Surrogate-model predictions for materials that may not exist.

orthorhombic Ca3Mo2O7 in Fmmm, no. 69 | ML-HSE06 | electronic permittivity: 5.1
bilayer MnMgP2Se6 | ML-r2SCAN+rVV10 (remark: this method failed a lab check) | work of separation: 0.24 J/m²
hexagonal Ta4Ti4Te7S7 (0001) in P63/mmc, no. 194 | ML-r2SCAN+rVV10 | surface energy: 0.2 J/m2
triclinic Zr3Sc4Ni3Sb8 in P1, no. 1 | ML-r²SCAN | estimated band gap: 0.0 eV